CdTl4Te3 [Pm-3m, no. 221] / ML-r2SCAN+rVV10 / Young modulus: 41 GPa
Sb3Bi2 [R-3m, no. 166] / ML-r2SCAN+rVV10 / Young modulus: 60 GPa
Hg3B2PbSe3F20 [P4/mmm, no. 123] / ML-DFT-r2SCAN / Young modulus: 24 GPa
ZnNi2Sc3 [P-3m1, no. 164] / ML-DFT-r2SCAN / Young modulus: 121 GPa
AlBeNaAs2 [P-4m2, no. 115] / ML-DFT-r2SCAN / Young modulus: 77 GPa
ZnRh4V3 [Im-3m, no. 229] / ML-DFT-r2SCAN / Young modulus: 236 GPa
LaRu4As12 [Im-3] / ML-DFT-r2SCAN / Young modulus: 210 GPa
FeGa3Zn3MnY [I4/mmm, no. 139] / ML-DFT-r2SCAN / Young modulus: 126 GPa
Bi6Cu4La3As2At2I4 [P1, no. 1] / ML-r2SCAN+D4 / Young modulus: 30 GPa
W7Zn3VGd6 [I4mm, no. 107] / ML-DFT-r2SCAN / Young modulus: 128 GPa
RhCoFeSbAs4 [P63mc, no. 186] / ML-DFT-r2SCAN / Young modulus: 141 GPa
Au3Pt6Ni4V [P4/mmm, no. 123] / ML-DFT-r2SCAN / Young modulus: 177 GPa